Machine-learning estimates, not calculations

Task: estimate the estimated HSE06 hybrid DFT result for the (Li_Hf–V_Hf) defect complex in monoclinic HZO (Pc) (ordered alloy).
Answer: association energy (energy released on pairing) for Li_Hf^{0} + V_Hf^{0} → (Li_Hf–V_Hf)^{0} 1.46 eV

Q: What does surrogate HSE06 hybrid DFT give for P on Ge's site next to Sn on Si's site in zinc-blende SiGe (F-43m) (an ordered alloy)?
A: The association energy (energy released on pairing) for EF at the VBM is 0.19 eV.

Q: What does ML-predicted r2SCAN meta-GGA give for Cl migration by the vacancy mechanism in BeO (P63mc) (wurtzite, on O's site, paired with a vacancy of O, charge +1)?
A: The migration barrier is 5.03 eV.

Task: estimate the ML-HSE06 hybrid DFT result for the (Be_B–Co_i) defect complex in c-boron nitride (remark: shallow levels aren't counted).
Answer: E_CBM - E(0/1−) 0.26 eV